Values estimated by a neural network for materials that may not exist.

Formula	Space group	Case	Method	Valence band maximum below the vacuum level [eV]
TlSb2F7 (100)	C2/c, No. 15	from the bulk band edges	ML-hybrid DFT (HSE06)	7.4
RhBO3 (10-3)	P21, No. 4	from the bulk band edges	ML-hybrid DFT (HSE06)	7.4